ZnNi2(AlO3)2 in Pnnm, v_O^{0} defect, O-rich; ML-r²SCAN+U; defect formation energy: 5.49 eV
CsY2AsS2 in P-3m1, v_S^{0} defect, S-rich; ML-r2SCAN; defect formation energy: 4.81 eV
Ti8Sc7N6 in P-31m, neutral N vacancy, N-rich; ML-r2SCAN; defect formation energy: 4.78 eV
hafnium pentatelluride (HfTe5) in Cmcm, v_Hf^{0} defect, Hf-rich; ML-r²SCAN+rVV10; defect formation energy: 4.79 eV
ordered Mg0.25Cd0.75Te in P-43m, v_Cd^{0} defect, Cd-rich; ML-r²SCAN+rVV10; defect formation energy: 3.08 eV
Li4Hf3S8 in P4_132, v_S^{0} defect, S-rich; ML-r2SCAN; defect formation energy: 4.28 eV
BeSiN2 in Pna21, neutral Be vacancy, Be-rich; ML-r2SCAN; defect formation energy: 7.49 eV
Al9Si4Sb6P3 in R3m, v_P^{0} defect, P-rich; ML-r²SCAN+rVV10; defect formation energy: 3.88 eV